A fitted model's guesses.

Compound  Space group  Method  Remark  Result
trigonal ordered CdTe$_{0.8}$S$_{0.2}$  P3m1  ML-r2SCAN+rVV10  -  shear modulus of elasticity 13.0 GPa
SnF$_{3}$ (110) deposited on SnO (001)  -  ML-r2SCAN+rVV10 with HSE06 band edges  -  valence band lineup (SnF$_{3}$ measured from SnO) -2.90 eV
a-B-W-Ta-O (cation ratio B:W:Ta = 72:19:9)  -  ML-r2SCAN+rVV10  a learned potential made the glass  density 3.64 g/cc
monoclinic AsCu$_{15}$Mo$_{8}$O$_{32}$  C2  ML-r2SCANh  -  formation energy per atom -1.36 eV per atom
amorphous TaLuO4 on GaN  -  ML-r2SCAN with hybrid band edges  a learned potential made the glass; this method failed a lab check  conduction band lineup (TaLuO$_{4}$ measured from GaN) 1.62 eV
a-Si-La-Ti-O (cation ratio Si:La:Ti = 58:27:15)  -  an ML model of a learned potential  -  density 3.63 g/cc
YGa2 on InGaAs2(110)  -  ML-r²SCAN  -  interface energy per unit area 0.30 J/m2
monoclinic silver magnesium fluoride (AgMgF$_{4}$)  Cc  ML-HSE06  -  electronic contribution to the dielectric constant 2.58
amorphous Zn47Ga36Sn17 oxide  -  ML-r²SCAN  a learned potential made the glass  total dielectric constant (electronic + ionic) 13.0
orthorhombic Ca-Pd-Bi compound CaPdBi$_{2}$  Cmcm  ML-r²SCAN  -  average linear thermal expansion coefficient at 300 K 18.2 10⁻⁶/K
orthorhombic strontium yttrium selenide (SrY$_{2}$Se$_{4}$)  Pnma  ML-r2SCAN+rVV10, averaged at 300 K  -  direction-averaged hole mass 0.75 m0
Rh (111) deposited on MoB (112)  -  ML-r2SCAN+rVV10  this method failed a lab check  work of separation 4.86 J/m2